Machine-learning estimates, not calculations

Q: What does surrogate HSE06 give for a nearest-neighbor pair of an extra, interstitial O atom and substitutional Ti on the C sublattice in 4H-SiC (remark: shallow levels aren't counted)?
A: The +1/0 level relative to the VBM is 1.26 eV.

Q: What does ML-estimated HSE06 give for an extra, interstitial Fe atom beside Hf on the Zr site in monoclinic ZrO2?
A: The binding energy (positive if they attract) (Hf_Zr(0) + Fe_i(0) → Hf_Zr–Fe_i(0)) is 0.04 eV.

Q: What does estimated HSE06 give for Ba in place of one Hf atom next to a N interstitial in m-HfO2 (remark: shallow levels aren't counted)?
A: The thermodynamic charge transition level (+3/+1) from the valence band is 0.85 eV.